ML-HSE06 gives Ca2WO5 in C2/c a clamped-ion dielectric permittivity ε(∞) of 3.91.
ML-r2SCAN+U gives orthorhombic TaON (tantalum oxide nitride) in Pmn21 a clamped-ion dielectric permittivity ε(∞) of 7.99.
ML-r2SCAN predicts that K2NaUTe4 in P2/m has an ε∞ (r2SCAN) of 7.12.
ML-HSE06 gives CsW3Br3Cl4 in P-31c a clamped-ion dielectric permittivity ε(∞) of 3.76.
ML-r2SCAN and r2SCAN+rVV10 gives Ca5Al2As6 in Pbam a clamped-ion dielectric permittivity ε(∞) of 9.5.
ML-HSE06 predicts that Bi2FeSbO6 in Cm has a clamped-ion dielectric permittivity ε(∞) of 5.87.
ML-r2SCAN+U and HSE06 predicts that hexagonal CaMgNbIO6 in P63mc has a clamped-ion dielectric permittivity ε(∞) of 3.80.
ML-HSEsol predicts that monoclinic BaScMnSbSe6 in Pc has a clamped-ion dielectric permittivity ε(∞) of 8.6.
ML-r2SCAN and r2SCAN+rVV10 predicts that rhombohedral ZrSnO3 in R-3 has a clamped-ion dielectric permittivity ε(∞) of 4.59.
ML-r2SCANh gives rhombohedral Sr6Sc2Se2O15 in R-3 a clamped-ion dielectric permittivity ε(∞) of 3.70.
ML-r2SCAN predicts that tetragonal BeAl2SnP4 in I-4 has an ε∞ (r2SCAN) of 8.7.
ML-HSE06, on the structure from r2SCAN+U gives cubic Fe2GeO4 (iron(II) orthogermanate) in Fd-3m a clamped-ion dielectric permittivity ε(∞) of 4.13.
ML-r2SCAN gives cubic AgSbF6 (silver(I) hexafluoroantimonate) in Ia-3 a clamped-ion dielectric permittivity ε(∞) of 2.29.
ML-r2SCAN and r2SCAN+rVV10 gives RaSr2Se3 in P-3m1 a clamped-ion dielectric permittivity ε(∞) of 4.72.
ML-r2SCAN predicts that triclinic TaMn2Sb7O24 in P-1 has a clamped-ion dielectric permittivity ε(∞) of 4.93.
ML-r2SCAN+rVV10 and PBEsol+U predicts that MnYSe2Br in Pnma has a clamped-ion dielectric permittivity ε(∞) of 6.87.